Estimates, from a fitted model

For each compound: ML-estimated shear modulus [GPa]; ML-estimated Debye temperature Θ_D [kelvin]; ML-estimated Young modulus [gigapascals]
Cd2Sn: 16 176 43
PSi$_{6}$: 63 581 150
Be$_{0.8}$Pd$_{0.2}$F$_{2}$: 30 440 75
Mn$_{3}$C$_{2}$: 120 602 310
SrLu$_{2}$Al$_{2}$O$_{7}$: 110 552 270
Y$_{2}$O$_{6}$S$_{0.8}$Se$_{0.2}$: 49 455 130
Mn$_{5}$P$_{3}$: 73 451 180
Pd$_{3}$Sn$_{4}$: 36 234 100
ZrNb$_{2}$C: 78 389 200
Pr$_{2}$Ru$_{6}$C$_{5}$: 90 396 220
TiGd: 29 231 72
Ti$_{2}$CSe: 110 621 260
Tl$_{3}$P$_{3}$N$_{8}$: 34 286 90
GePd$_{2}$O$_{4}$: 57 401 150
La6Mg3TePt3O20: 67 405 170
Mg$_{3}$Sc$_{2}$C$_{3}$O$_{12}$ [Ia$\bar{3}$d, #230]: 59 639 150
CuFeNi: 59 383 160
SeBr$_{2}$ [P4$_{2}$/mbc, #135]: 5.7 118 15
Mg$_{3}$Ga$_{2}$Si$_{3}$O$_{12}$: 80 696 220
Ni2.9488Co0.0912Al0.88Ta0.08: 80 467 220
Hf$_{2}$GaC: 100 393 250
Ti$_{2}$PtC: 100 437 260
Al$_{8}$V$_{5}$: 90 601 210
ScSeCl: 20 248 49
Al$_{0.8}$Co$_{6.32}$Rh$_{0.0088}$W$_{0.8712}$: 100 455 260
Ca$_{0.108}$Sr$_{0.012}$Mn$_{2.43}$Al$_{1.98}$Fe$_{0.47}$Si$_{3}$O$_{12}$: 100 727 230
Ti$_{4}$LaN$_{3}$: 100 561 260
Nb$_{0.25}$Hf$_{0.75}$C$_{0.87}$ [Fm$\bar{3}$m, #225]: 190 549 450
Ce$_{2}$Cu$_{2}$Pt$_{5}$ [R$\bar{3}$m, #166]: 52 230 140
Cl$_{2}$Xe: 4.4 117 11
B4N: 210 1400 490
SeSi2: 25 315 62